crystal & symmetry & system & theory & remark & result \\
\hline
Fe(110) bonded to C-terminated W$_{2}$C(110) & - & - & ML-r2SCAN+rVV10 & this method failed a lab check & reversible work per unit area to separate the interface into two free surfaces 3.91 J/m² \\
a-Hf$_{15.3}$Al$_{15}$B$_{9.1}$O$_{48.5}$N$_{12.1}$ & - & - & ML-r2SCAN with HSE06's shift & a learned potential made the glass; this method failed a lab check & estimated optical gap E$_{opt}$ from Tauc extrapolation 4.48 eV \\
kusachiite (Bi$_{2}$CuO$_{4}$) & - & copper vacancy diffusion, ion charge: 2, path: the easiest & ML-HSE06 on a learned potential's paths & - & diffusion barrier 1.71 eV \\
SnHg$_{2}$TePdSe$_{2}$ & Pmn2$_{1}$, no. 31 & - & ML-r2SCAN+rVV10, from the Fermi surface & - & average plasma frequency 1.02 eV \\
amorphous Ge56Ti38Al6 oxide & - & - & ML-r2SCAN & a learned potential made the glass & static relative permittivity ε$_{r}$ 10.4 \\
Ba$_{6}$Gd$_{2}$Te$_{3}$O$_{18}$ & P$\bar{3}$, no. 147 & - & ML-r2SCAN & - & ΔH$_{f}$ -2.59 eV/atom \\
MnRh$_{2}$Ge$_{3}$ (manganese rhodium germanide) & Cmmm, no. 65 & - & ML-r2SCAN & - & estimated bandgap energy 0.00 eV \\
orthorhombic NaAlF$_{4}$(010) on a cubic K$_{2}$Pt(110) substrate & - & - & ML-r2SCAN+rVV10 & this method failed a lab check & work per unit area to separate the interface into two free surfaces 0.45 J/m² \\
fcc Rh & - & single aluminum impurity atom & ML-r2SCAN & - & impurity solution energy relative to its pure element -2.01 eV \\
SrPtF6 & P-31c & - & ML-r2SCAN & - & effective mass of holes 12.7 m_0 \\
a-Si$_{31.3}$B$_{8.3}$O$_{30.8}$N$_{29.6}$ & - & - & ML-r2SCAN+rVV10 & a learned potential made the glass & formation energy E$_{f}$ -1.87 eV/atom \\
BaPd$_{2}$ intermetallic & Fd$\bar{3}$m, no. 227 & (110) surface plane & ML-r2SCAN+rVV10 & - & workfunction 3.05 eV \\
Cs$_{2}$K$_{4}$Cu$_{2}$O$_{5}$ (cesium potassium copper oxide) & C2/m, no. 12 & (112) surface plane, from the bulk band edges & ML-HSE06 & - & E$_{vac}$ − E$_{VBM}$ 3.39 eV \\
Li$_{2}$CaGeO$_{4}$ & I$\bar{4}$2m, no. 121 & - & ML-GW (G0W0@HSE06) & - & estimated bandgap energy 7.85 eV \\
TeO$_{3}$ & Pbca, no. 61 & - & ML-PBEsol+U & - & static k value 10.7 \\
LuZr$_{3}$Br$_{15}$ (lutetium zirconium bromide) & R$\bar{3}$, no. 148 & - & ML-r2SCAN & - & ΔH$_{f}$ -1.67 eV/atom \\
LiSrPbReO$_{6}$ & R3, no. 146 & - & ML-r2SCAN & - & shear modulus 36.5 GPa \\
Hf2Zr3Ge5 & Pnma & - & ML-r2SCAN & - & shear modulus 72 GPa \\
Im-3m Ta(100) on Fm-3m RbBr(100) & - & - & ML-r2SCAN+rVV10 & this method failed a lab check & work per unit area to separate the interface into two free surfaces 0.44 J/m² \\
PtGe on Ge(110) & - & - & ML-r2SCAN with HSE06 band edges & this method failed a lab check & Schottky barrier height for electrons 0.69 eV \\
Y$_{2}$La$_{2}$GaCl$_{5}$ (yttrium lanthanum gallium chloride) & C2/m, no. 12 & - & ML-HSE06 & - & estimated bandgap energy 0.00 eV \\
CaSnV2O8 & C2/m & Sn and V on each other's sites, charge: 0 & ML-r2SCAN+U & - & swap energy ΔE$_{swap}$ for two nearby atoms 2.51 eV \\
Sn-doped Ti at 750 K & - & - & ML-r2SCAN & - & intergranular segregation free energy -0.23 eV \\
EuRu$_{4}$P$_{12}$ (europium ruthenium phosphide) & Im$\bar{3}$, no. 204 & - & ML-r2SCAN, quasi-harmonic to first order & - & r2SCAN-calculated average linear thermal expansivity at T = 300 K 6.7 10⁻⁶/K \\
monolayer MoS2 on Bi(0001) & - & - & ML-r2SCAN+rVV10 with HSE06 band edges & this method failed a lab check & Schottky barrier height for electrons 0.18 eV \\
Cs$_{2}$NaAuBr$_{6}$ (cesium sodium gold bromide) & Fm$\bar{3}$m, no. 225 & - & ML-r2SCAN+rVV10 & - & ΔH$_{f}$ -1.31 eV/atom \\
Sr$_{6}$Dy$_{2}$Y$_{2}$Sb$_{2}$O$_{17}$ & C2/c, no. 15 & - & ML-r2SCAN & - & clamped-ion dielectric permittivity ε(∞) 3.69 \\
a-Sn$_{17.1}$Ga$_{9.9}$W$_{4.8}$Mg$_{2.4}$O$_{65.8}$ & - & - & ML-r2SCAN & a learned potential made the glass & static relative permittivity ε$_{r}$ 13.4 \\
Co$_{2}$NaV$_{3}$(PO$_{4}$)$_{6}$ & P1, no. 1 & - & ML-HSE06 & - & estimated bandgap energy 2.03 eV \\
Cu2CdGeSe4 & I-42m & N on Se's site, in the growth that favours it most & ML-r2SCAN with HSE06 band edges & further charges may be stable & formation energy ΔE$_{f}$ with the Fermi level at the center of the bandgap 2.74 eV \\
SrZnO$_{2}$ (strontium zinc oxide) & Pmc2$_{1}$, no. 26 & (110) surface plane, from the bulk band edges & ML-HSE06 & - & E$_{vac}$ − E$_{VBM}$ 4.98 eV \\
film of hexagonal Cr$_{2}$AlC(0001) on MgAl$_{2}$Te$_{4}$(0001) (R$\bar{3}$m) & - & - & ML-r2SCAN+rVV10 with HSE06 band edges & this method failed a lab check & Schottky barrier height for electrons 0.16 eV \\